- AlBiK₂S₄ (Pmn2₁): ML-r²SCAN average phonon frequency 185 cm⁻¹
- P₆H₆ClN (Pnma): ML-r²SCAN+rVV10 shifted to the HSE06 gap limiting efficiency of a 0.5-micrometre-thick solar cell based on the direct absorption spectrum 1 %
- Ga₃RuZr₃ (Cmcm): ML-r²SCAN ρλ along the worst axis 30 ×10⁻¹⁶ Ω m²
- Ag₃Ba (R-3m): ML-r²SCAN largest principal plasma frequency 4.9 eV